Ba2 Ga5 Mg2 Zn3 (P-3m1) by ML-r²SCAN → modulus of rigidity (G) 31.0 GPa
Al2 Ca3 O16 Se2 Si2 (Cmme) by ML-r²SCAN → electron effective mass m* 0.69 m_0
Li1 O12 V3 Zr2 (C2/c) by ML-HSE → predicted energy band gap 4.18 eV
Pt2FeAl (Fm-3m), (110) surface by ML-RPBE → RPBE-calculated adsorption energy E_ads for CH3 0.92 eV